Surrogate-model predictions

## 4H-carborundum in P6$_3$mc, Co–I defect pair (Co$_{\mathrm{i}}$–I$_{\mathrm{Si}}$)
ML-HSE06 hybrid DFT results
binding energy (positive if they attract) (I_Si(-1) + Co_i(-1) → I_Si–Co_i(-2)): 1.42 eV

## C in Fd-3m, Li on C's site next to Sr on C's site
ML-predicted HSE06 hybrid DFT results
binding energy (positive if they attract) (Li_C(-1) + Sr_C(0) → Li_C–Sr_C(-1)): 8.16 eV